Rough figures, taken from calculations and perturbed at random.

According to approximate r²SCAN+rVV10 with HSE06 band edges, the valence-band offset (HfS2 minus CuCl) for HfS2(0001) (P-3m1) on a CuCl(111)A (F-43m) substrate equals -0.7 eV.
If you need the metastable trap level Et − Ev (3−/2−) for an O–O defect pair (O_i–O_i) in alpha-alumina, approximate HSE gives 5.33 eV.
The approximate PBE0 number for the binding energy Eb (isolated defects minus complex) for (Al_Zr-H_i) (q = +2) formed from Al_Zr (q = +1) + H_i (q = +1) of an Al–H defect pair (Al_Zr–H_i) in monoclinic zirconia (P2_1/c) (remark: the host may rearrange around Al_Zr–H_i(+2); the host may rearrange around Al_Zr(+1)) is about 0.18 eV.
With the approximate r²SCAN with HSE06 band edges functional, the electron injection barrier for the Gd3Si5–Si(100) interface, with segregated W (remark: this method failed its lab check; 4f levels left out) works out to about 0.2 eV.
If you need the E_rel (lowest found at r = 4.37 Å, q = 0, zero at the nearest pair) for a Mg–Si defect pair (Mg_Al–Si_Al) in aluminum nitride, approximate r²SCAN gives 0.15 eV.
Q: What is the approximate r²SCAN migration barrier ΔEm in all three dimensions (upper limit) for C migration by the interstitial mechanism in Co (P63/mmc, hcp)? A: 1.77 eV.
Q: What is the approximate PBE0 trap level Et − Ev (0/+) for a Sc–N defect pair (Sc_Al–N_i) in aluminum nitride? A: 2.52 eV.
Approximate HSE06+SOC puts the valence-band offset (Zn0.25Cd0.75Se minus GaP0.25Sb0.75) for the junction between ZnCdSe (25% Zn) and GaPSb (75% Sb) on InP(110) at about -1.4 eV.
Applied to C on Al's site in α-Al2O3 (R-3c) (remark: the host may rearrange around C_Al(-3)), approximate PBE0 gives the trap level Et − Ev (3−/−) as 6.49 eV.
With approximate r²SCAN, the E_seg (relative to bulk Al0.25Ga0.75N) for Sc in place of Al or Ga at the interface of Al0.25Ga0.75N on GaN(0001) (0.95×10¹⁴ per cm²) is about 0.09 eV.
The table lists the approximate PBE0 trap level Et − Ev (+/2+) for Hf on Ge's site next to a vacancy of Ge in alpha-quartz GeO2 (P3121) (remark: the host may rearrange around Hf_Ge–v_Ge(+2); the host may rearrange around Hf_Ge–v_Ge(+1); a lower state of Hf_Ge–v_Ge(+2) may be missing) as about 0.46 eV.
Question: For B on Si's site next to Ga on Si's site in 4H-SiC (P63mc), what is the binding energy Eb (isolated defects minus complex) for neutral pair from neutral constituents in approximate HSE? Answer: about 0.33 eV.
Within the approximate HSE approximation, the trap level Et − Ev (−/+) for a H interstitial defect in cubic scandium oxide takes the value about 3.3 eV.
As for a F–vacancy defect pair (F_Te–Vac_Cd) in cadmium telluride, the trap level Et − Ev (−/+) with approximate HSE comes out at 0.5 eV.
Method: approximate r²SCAN; property: ΔE vs. main interface site (Si site, atomic layer 5 of Si); structure: N in place of Ge or Si at the interface of Si0.5Ge0.5 on Si(110) (1.19×10¹⁴ per cm²) (remark: another sort of site lies lower; the alloy is an ordered stand-in); value: about 0.39 eV.
Our approximate HSE estimate of the migration barrier for 3D percolation for interstitial H (H_i) diffusion in fluorite-type calcium fluoride (Fm-3m, 1- charge state) is about 1.1 eV.
The approximate r²SCAN prediction for the E_rel (lowest found at r = 3.89 Å, q = 0, zero at the nearest pair) of a Ge–Ge defect pair (Ge_Si–Ge_Si) in beta-silicon nitride (P6_3/m) is 0.0 eV.
The binding energy Eb (isolated defects minus complex) for (F_O-Si_Y) (q = +2) formed from F_O (q = +1) + Si_Y (q = +1) for a F–Si defect pair (F_O–Si_Y) in bixbyite yttrium oxide, according to approximate PBE0, is about 0.60 eV.
